Predictions of a model fitted to DFT for materials that may not exist (not first-principles results).

We ran ML-r2SCAN on Li2BeSiS4 [I-4] (at 300 K) and found that its thermal-conductivity-weighted median phonon group velocity is 3.56 km s⁻¹.

When AgAu4ZnAl2 [R-3m, No. 166] is calculated with ML-r2SCAN, the elastic stiffness constant C33 is 197 GPa.

We ran ML-r²SCAN+rVV10 on La6Zn3Ge16Se26S2 [P63mc, No. 186] and found that its atomization energy per atom is 4.10 eV per atom.

When Au3SbS3 [R3c] is calculated with ML-r2SCAN, the zero-point energy (ZPE) is 30.4 meV atom⁻¹.

We ran ML-r2SCAN on KHg3Sb2H3S3O18 [P21/c, No. 14] and found that its ∂E_g/∂p is 37 meV/GPa.

When Ca3Sr2Au2 [Cmmm, No. 65] is calculated with ML-r2SCAN, the B/G is 2.22.

When AmW(MgO4)2 [C2/m] is calculated with ML-r²SCAN+U shifted to the HSE06 gap, the index of refraction n for 589 nm light is 2.42.

When Ca2IrMg6 [P-3m1, No. 164] is calculated with ML-r2SCAN, the ε_2 at 1 eV excluding the intraband (Drude) term is 39.6.